Output of a DFT surrogate for possibly hypothetical materials.

- beta-bismuth niobate, N_O center, under the most favorable growth conditions for the defect: ML-r2SCAN with HSE06 band edges (remark: further charges may be stable) defect formation enthalpy with the Fermi energy at midgap 2.63 eV
- Bi2Mg4O9 in P-3c1, no. 165, Pb_Bi center: ML-HSE06 (remark: further charges may be stable) transition level ε(0/-) measured from the VBM 0.96 eV
- R-3m CaCN2(01-12) on P42/nmc HfO2(101), fit 2: ML-r2SCAN+rVV10 with HSE06 band edges valence band offset (CaCN2 relative to HfO2) 1.52 eV
- Bi3AsSe6 in P21/m, no. 11, neutral v_Se center, Se-rich: ML-r2SCAN+rVV10 ΔE_f 1.05 eV
- YTeO3(NO3) in Cmce, no. 64: ML-r2SCAN+rVV10 electron band mass 6.0 m_0
- ErHfN2 in R-3m, no. 166: ML-r2SCAN ΔE_f -2.05 eV per atom
- a-Si–Hf–O (24 at.% Si, 9.3 at.% Hf and 66.7 at.% O): ML-r2SCAN+rVV10 (remark: a learned potential made the glass) elastic modulus (E) 72 GPa
- film of pentatitanium trisilicide on aluminum antimonide (001): ML-r2SCAN areal energy density of the interface 1.06 J/m²
- BaSrIr in R-3m, no. 166: ML-r2SCAN compression modulus 18.9 GPa
- La3Co4 in Immm, Co and La on each other's sites, charge: 0: ML-r2SCAN close anti-site pair energy 3.28 eV
- YHf3Zr2N6 in C2/m: ML-r2SCAN ΔE_f -1.93 eV per atom
- a-Si–Ta–Al–B–O (28.1 at.% Si, 2.3 at.% Ta, 2 at.% Al, 1 at.% B and 66.6 at.% O): ML-r2SCAN (remark: a learned potential made the glass) DC dielectric constant 4.31
- W3Hf/hafnium silicate gate stack: ML-r2SCAN (remark: a learned potential made the glass; this method failed a lab check) effective work function (EWF) 4.05 eV
- Mn (manganese metal) in I-43m, no. 217, dilute solid solution of chromium: ML-r2SCAN solution energy relative to the elemental solute -0.16 eV
- FeBi3Mo3S10 in C2/m, no. 12: ML-HSE06 optical dielectric constant 13.5
- tantalum (110) on a ceria (111) substrate: ML-r2SCAN+rVV10 with HSE06 band edges n-type SBH 0.65 eV